Ca1 Rh4 Y1 in F-43m; ML-r²SCAN; optical dielectric constant (imaginary part, 633 nm): 22.7
Hf8 N3 Rh1 in P4/mmm; ML-r²SCAN; optical dielectric constant (imaginary part, 633 nm): 16.4